## AlLaSiSrTe2 (R-3m), (0001) surface
ML-r2SCAN+rVV10 results
surface energy: 0.2 J/m²

## non-crystalline Se-Ge-Sb (17 at.% Ge and 9 at.% Sb, balance Se)
ML-HSE06 results
remark: a learned potential made the glass
estimated gap without tail states: 2.2 eV

## LiCu3ZnSi2S7 (Cc)
ML-r2SCAN results
shear modulus: 34 GPa

## bilayer MgCu3I2(OH)6
ML-r2SCAN+rVV10 results
remark: this method failed a lab check
work of separation: 0.62 J/m²

## Br2Cl3Pb (Ima2)
ML-r2SCAN+rVV10 results
bulk modulus: 13 GPa

## In6BiSb2Se3 (R-3m)
ML-r2SCAN+rVV10 results
shear modulus: 25 GPa

## non-crystalline Y22.3Hf16.8O48.7N12.2
ML-r2SCAN+rVV10 results
remark: a learned potential made the glass
Young's modulus: 125 GPa

## Ce3ORh (Pm-3m)
ML-r2SCAN results
energy of formation: -1.5 eV per atom

## CrMoTaW (F-43m), (311) surface
ML-r2SCAN results
work function: 4.0 eV

## Sr(111) on SrF2(110) (fluorite structure)
ML-r2SCAN+rVV10 with HSE06 band edges results
electron barrier: 1.4 eV

## MgSiB2 (P42/mmc), (101) surface
ML-r2SCAN results
work function: 3.7 eV

## BaInGeF (P4/nmm), (001) surface
ML-r2SCAN+rVV10 results
surface energy: 0.7 J/m²

## Ba3Mg4Si2 (Cmmm)
ML-r2SCAN results
bulk modulus: 27 GPa

## non-crystalline silicon scandium indium oxide (Si0.44Sc0.34In0.22O1.72)
ML-r2SCAN results
remark: a learned potential made the glass
static dielectric constant: 10

## non-crystalline Ge-As-S-Te (20 at.% As, 20 at.% S and 4 at.% Te, balance Ge)
ML-r2SCAN+rVV10 results
remark: a learned potential made the glass
formation energy: 0.0 eV/atom

## RaRh (Pm-3m)
ML-r2SCAN results
energy of formation: 0.0 eV per atom